These calculated values have been blurred a little, so none is exact

hexagonal BN, Al_{B}–Al_{B} pair; approximate HSE06 (remark: Al_B–Al_B(0) has rearranged away from the named sites); E_bind (neutral defects, positive means attraction): -0.21 eV
alpha-quartz SiO2, Sn_{Si}–F_{i} pair; approximate HSE06 (remark: Sn_Si–F_i can rearrange into a lower defect; F_i can rearrange into a lower defect); E_bind (Sn_{Si}^{×} + F_{i}^{×} -> (Sn_{Si}-F_{i})^{×}, positive means attraction): 0.89 eV
wurtzite GaN [P63mc], C on Ga's site next to C on N's site; approximate HSE06 (remark: the host may rearrange around C_Ga–C_N(+4); C_Ga–C_N(+4) may not be converged; the host may rearrange around C_Ga–C_N(+3)); (4+/3+) thermodynamic transition level above the valence band edge: 0.49 eV
monoclinic HfO2 [P21/c], La on Hf's site next to Sc on Hf's site; approximate HSE06 (remark: the host may rearrange around La_Hf–Sc_Hf(+1); a lower state of La_Hf–Sc_Hf(+1) may be missing; the host may rearrange around La_Hf(+1)); E_bind (La_{Hf}^{•} + Sc_{Hf}^{×} -> (La_{Hf}-Sc_{Hf})^{•}, positive means attraction): 1.99 eV
m-ZrO2, N_{O}–Nb_{Zr} pair; approximate HSE06; E_bind (N_{O}′ + Nb_{Zr}′ -> (N_{O}-Nb_{Zr})′′, positive means attraction): -0.12 eV
hexagonal La2O3, N_{O}–H_{i} pair; approximate HSE06 (remark: N_O–H_i(+5) may not be converged; N_O(+4) may not be converged); E_bind (N_{O}^{••••} + H_{i}^{•} -> (N_{O}-H_{i})^{•••••}, positive means attraction): -0.45 eV
α-Al2O3 [R-3c], Hf_{Al}–Zr_{Al} pair; approximate HSE06; (0/−) thermodynamic transition level above the valence band edge: 7.18 eV
4H-SiC [P63mc], Al on Si's site next to Si on C's site; approximate HSE06; (+/0) thermodynamic transition level above the valence band edge: 0.63 eV
diamond-cubic Ge [Fd-3m], In on Ge's site next to interstitial H; approximate HSE06; E_bind (neutral defects, positive means attraction): 0.97 eV
wurtzite AlN, Si_{i} migration, +4 charge state; approximate r2SCAN (remark: r2SCAN's barrier changed by +0.40 eV from the smaller supercell to the larger, so it may not be converged in the cell's size); (0 0 1) in-plane migration barrier: 2.29 eV
diamond cubic Si [Fd-3m], Pt_{Si}–Zn_{Si} pair; approximate HSE06; E_bind (neutral defects, positive means attraction): 1.96 eV
rhombohedral YOF, Fe_{i} migration, +1 charge state, unpaired electrons: 3; approximate HSE06; (0 0 1) in-plane migration barrier: 2.45 eV